Learned estimates of DFT results for known or invented materials

[ML-r²SCAN+rVV10 shifted to the HSE06 gap] CaAs2I8 (P-1, #2): refractive index n (λ = 589 nm) = 2.80
[ML-r²SCAN shifted to the HSE06 gap] In2GaBi6Rh3O18 (Pmmm, #47): refractive index n (λ = 589 nm) = 2.71
[ML-r²SCAN+rVV10 shifted to the HSE06 gap] Sr2OCl2 (Ibam, #72): refractive index n (λ = 589 nm) = 1.75
[ML-r²SCAN shifted to the HSE06 gap] Li4CoIrO6 (C2, #5): refractive index n (λ = 589 nm) = 2.55
[ML-r²SCAN+U shifted to the HSE06 gap] CuSiPdO4 (Imma, #74): refractive index n (λ = 589 nm) = 2.26
[ML-r²SCAN+rVV10 shifted to the HSE06 gap] C22H24P2NiO8 (P-1): refractive index n (λ = 589 nm) = 1.76
[ML-r²SCAN shifted to the HSE06 gap] CaYScO4 (Pnma, #62): refractive index n (λ = 589 nm) = 1.96
[ML-r²SCAN shifted to the HSE06 gap + SOC] Au2S (Pn-3m, #224): refractive index n (λ = 589 nm) = 2.91